Estimates, from a fitted model

For each compound: ML-estimated atomic volume [Å³/atom]; ML-estimated formation enthalpy per atom [eV/atom]
ThIn₂: 27.0 -0.42
NpRbB₅O₁₁F: 12.62 -2.79
MoThO₄: 12.96 -3.06
Mo₃PuSr₇O₁₅: 14.54 -2.93
U₂Li₂CO₉: 13.42 -2.77
BH₄ThN: 10.51 -0.76
Th₂P: 26.2 -1.07
RbU₀.₉₂Nb₀.₀₈ClO₃: 21.1 -2.87
Au₂Nb₇Th: 19.17 -0.15
Nb₂US₇: 20.5 -1.27
Au₅NpNaO₁₂F: 14.02 -0.91